A fitted model's guesses for possibly hypothetical materials

Within ML-r²SCAN, Li2YBiTe in R-3m is found to have a total (electronic + ionic) dielectric constant of 18. a-Ta₀.₈₁Al₀.₁Ge₀.₀₅Si₀.₀₄O₂.₃₅₅ was studied in ML-r2SCAN+rVV10 (remark: a learned potential made the glass), where its elastic modulus equals 89 GPa.